# Estimates from a network trained on simulations for known or invented materials

* NaCa2Ge3O9H in P-1, lithium-on-calcium substitution (LiCa): ML-HSE06 (remark: further charges may be stable) charge-state transition level (0/-1) referenced to the VBM 1.21 eV
* Ag2CdSiTe3S in Cm, S vacancy: ML-HSE06 (remark: further charges may be stable) charge-state transition level (0/-1) referenced to the VBM 1.02 eV
* Sc2O2Se in P-3m1, osmium-on-scandium substitution (OsSc): ML-HSE06 (remark: further charges may be stable) charge-state transition level (0/-1) referenced to the VBM 1.30 eV
* SnZnCuAgTe4 in I-4, aluminum-on-tin substitution (AlSn): ML-r²SCAN+rVV10 with HSE06 band edges (remark: further charges may be stable) charge-state transition level (0/-1) referenced to the VBM 0.03 eV